Task: estimate the ML-r2SCAN with HSE06 band edges result for chlorine replacing oxygen in Mg$_{2}$TiO$_{4}$ [P4$_{1}$22] (growth conditions giving the lowest defect formation energy) (remark: further charges may be stable).
Answer: defect formation enthalpy with the Fermi energy at midgap -0.17 eV